Machine-learning estimates for real and hypothetical materials:

[ML-HSE06 with spin–orbit coupling] AlAs/Al0.75Ga0.25As0.5P0.5 heterojunction, coherently strained to (001)-oriented GaAs0.75P0.25 (remark: this method failed a lab check): hole barrier from the first layer into the second = 0.1 eV